Neural-network predictions:

We ran ML-r2SCAN+rVV10 with HSE06 band edges on ZnIn2Te4 (100) with a Bi (01-15) overlayer (remark: this method failed a lab check) and found that its p-type Schottky barrier is 0.86 eV.
We ran ML-DFT (r2SCAN) on tetragonal V-Mo compound VMo7 in P4/mmm and found that its imaginary part of the relative permittivity at 633 nm is 30.4.
When hexagonal Ca-Pd-Zn compound CaPd2Zn3 in P6/mmm is calculated with ML-DFT (r2SCAN), the minimum plasma frequency is 5.11 eV.
We ran ML-DFT (r2SCAN) on tetragonal CeNF in P4/nmm and found that its zero-point vibrational energy is 50.8 meV/atom.
We ran ML-DFT (r2SCAN) on tetragonal Pu4Sc15Ge5Pd16 in P4/mmm and found that its reflectance at the dip is 37.9 %.
When tetragonal Pd-Cu-Zn compound PdCu4Zn4 in I4/mmm is calculated with ML-DFT (r2SCAN), the imaginary dielectric function ε2 (interband only) at 1.5 eV is 4.70.
When Ba3MgMo2Se9 in C2 is calculated with ML-r2SCAN+U, the largest gap in the phonon spectrum is 39 cm⁻¹.
When Rb3Er2Hg3Cl11 in P-3m1 is calculated with ML-hybrid DFT (HSE06) (remark: 4f levels left out), the predicted smallest valence-to-conduction band separation at the same k-point is 2.46 eV.